ML-r2SCAN with HSE06 band edges gives Dy on Sr's site in Sr2CuGaO3S [P4/nmm] (remark: further charges may be stable; 4f levels left out) a donor level (+/0) above E$_v$ of 2.0 eV.
ML-r²SCAN gives AuInN10Sc4Y4 [P-3m1] an estimated E$_{gap}$ of 0.4 eV.